# Surrogate-model predictions for known or invented materials (not first-principles results)

Task: estimate the ML-r2SCAN+rVV10 result for Fm-3m Xe(110) on Pnma BaCO3(100) (remark: this method failed a lab check).
Answer: ideal work of separation 0.18 J/m²

Task: estimate the ML model of the study of adsorption in HSE06+D4 (starting from r2SCAN's structures) result for the Fe<sub>2</sub>CoPt(100) surface (space group Pmmn, No. 59).
Answer: ΔE<sub>ads</sub> of O (HSE06-D4) -0.51 eV

Task: estimate the ML-DFT (r2SCAN) result for BiInRuO<sub>6</sub> (space group P-31c, No. 163).
Answer: shear modulus μ 58 GPa

Q: What does ML-DFT (r2SCAN) give for the SiGe(001)/Pd<sub>2</sub>Si interface?
A: The interfacial energy σ is 0.96 J/m².

Task: estimate the ML-r2SCAN+rVV10 with HSE06 band edges result for I41/amd YSi2(001) on F-43m CdTe(110) (remark: this method failed a lab check).
Answer: electron barrier height 0.36 eV

Q: What does ML-r2SCAN+rVV10 give for LaBi<sub>3</sub>S<sub>8</sub> (space group Cm, No. 8) (remark: without LO-TO splitting)?
A: The highest-frequency Γ mode without LO–TO splitting is 425 cm^-1.

Q: What does ML-r2SCAN+rVV10 with HSE06 band edges give for a fluorine-on-selenium substitution (F<sub>Se</sub>) in Rb<sub>2</sub>Pd<sub>3</sub>Se<sub>4</sub> (space group Fddd, No. 70) (remark: further charges may be stable)?
A: The charge-state transition level (0/-) referenced to the VBM is 1.29 eV.

Q: What does ML-DFT (r2SCAN) give for Zr<sub>2</sub>SiAsSe<sub>2</sub> (space group P2<sub>1</sub>/m, No. 11)?
A: The predicted energy gap is 0.00 eV.

Task: estimate the ML-DFT (r2SCAN) result for ScZr<sub>9</sub>Al<sub>2</sub> (space group P4/mmm, No. 123).
Answer: shear modulus μ 49 GPa

Q: What does ML-r2SCAN+D3 give for amorphous Ge17As13Se70 (remark: a learned potential made the glass)?
A: The form. energy is -0.10 eV atom⁻¹.

Q: What does ML-hybrid DFT (HSE06) give for BiSc<sub>7</sub>In<sub>24</sub>S<sub>48</sub> (space group R3, No. 146)?
A: The predicted energy gap is 1.92 eV.

Task: estimate the ML-DFT (r2SCAN) result for (Ca,Gd)O<sub>x</sub>-inserted amorphous SiO<sub>2</sub>/HfO<sub>2</sub> (inserted cations: 75% Ca, 25% Gd) (remark: a learned potential made the glass; this method failed a lab check; the HfO2 is largely crystalline).
Answer: V<sub>t</sub> shift -0.781 V

Q: What does ML-DFT (r2SCAN) give for TiMnN (space group Cm, No. 8)?
A: The Drude plasma energy ħΩ_p is 2.53 eV.

Task: estimate the ML-DFT (r2SCAN) result for the AlAs(001)/Ni interface.
Answer: interfacial energy σ 0.91 J/m²

Task: estimate the ML-r2SCAN+rVV10 result for the (201) surface of SrZn2Se3 (space group Pnma).
Answer: valence band maximum below the vacuum level 5.22 eV

Q: What does ML-r2SCAN with HSE06 band edges give for the AlN(10-10)/TiZn<sub>2</sub> interface (remark: this method failed a lab check)?
A: The electron barrier height is 2.55 eV.

Q: What does ML-DFT (r2SCAN) give for the Ba<sub>2</sub>Ca<sub>3</sub>Au<sub>2</sub>(001) surface (space group C2/m, No. 12)?
A: The workfunction is 2.50 eV.

Q: What does ML-r2SCAN with hybrid band edges give for the Ho<sub>0.7</sub>In<sub>0.3</sub>Se<sub>1.5</sub>/4H-SiC interface (remark: a learned potential made the glass; this method failed a lab check; 4f levels left out)?
A: The conduction-edge offset (insulator relative to the semiconductor) is -0.11 eV.

Q: What does ML-r2SCAN+U give for MnCl<sub>2</sub>·4H<sub>2</sub>O (space group P2<sub>1</sub>/c, No. 14)?
A: The shear modulus μ is 11.1 GPa.

Task: estimate the ML-DFT (r2SCAN) result for BiScSiO5 (space group P21/c).
Answer: hole eff. mass 2.91 m_e

Task: estimate the ML-DFT (r2SCAN) result for amorphous 44SiO<sub>2</sub>–30.2MgO–13.8Al<sub>2</sub>O<sub>3</sub>–11.9B<sub>2</sub>O<sub>3</sub> (mol%) (remark: a learned potential made the glass).
Answer: low-frequency dielectric constant 5.99

Task: estimate the ML-r2SCAN+rVV10 result for amorphous 90SiO<sub>2</sub>–10TeO<sub>2</sub> (mol%) (remark: a learned potential made the glass).
Answer: Young's modulus 63 GPa

Task: estimate the ML-DFT (r2SCAN) result for the c-BN(110)/OsB<sub>2</sub> interface.
Answer: interfacial energy σ 4.17 J/m²

Task: estimate the ML-r2SCAN with HSE06 band edges result for an antimony-on-silicon substitution (Sb<sub>Si</sub>) in TiFeRuSi (space group F-43m, No. 216) (in the growth environment that most promotes this defect) (remark: further charges may be stable).
Answer: formation energy for E<sub>F</sub> in the middle of the band gap 1.50 eV

Q: What does ML-DFT (r2SCAN) give for VIrNiAl (space group F-43m, No. 216)?
A: The incompressibility is 228 GPa.

Q: What does ML-DFT (r2SCAN) give for gold in copper at 800 K?
A: The GB segregation free energy is -0.32 eV.

Q: What does ML-DFT (r2SCAN) give for a neutral vacancy on the iridium sublattice (V<sub>Ir</sub>) in MgTiCoIr (space group F-43m, No. 216) (in the iridium-rich limit)?
A: The ΔE<sub>f</sub> is 2.82 eV.

Task: estimate the ML-DFT (r2SCAN) result for Zr<sub>3</sub>Cd<sub>8</sub> (space group R-3m, No. 166).
Answer: shear modulus μ 32.5 GPa

Q: What does ML-r2SCAN+rVV10 give for K<sub>4</sub>SnPb<sub>3</sub>Cl<sub>12</sub> (space group P-1, No. 2)?
A: The predicted energy gap is 3.12 eV.

Q: What does ML-DFT (r2SCAN) give for the Ti<sub>3</sub>Rh<sub>2</sub>(110) surface (space group P4/mmm, No. 123)?
A: The workfunction is 4.15 eV.

Q: What does ML-DFT (r2SCAN) give for the O<sub>2</sub>Mn<sub>3</sub>(112) surface (space group C2/c, No. 15)?
A: The workfunction is 3.62 eV.

Q: What does ML-r2SCAN+rVV10 with HSE06 band edges give for Au(111) on Ga<sub>2</sub>AsP(001) [zincblende (100)], fit 2 (remark: this method failed a lab check)?
A: The electron barrier height is 1.29 eV.